Estimated by a model fitted to DFT

formula & system & functional & association energy for C_i(+4) + Co_i(+3) → C_i–Co_i(+7) [eV] \\
\hline
monoclinic HfO2 & complex of an extra, interstitial C atom and interstitial Co & ML-estimated HSE06 & -2.16 \\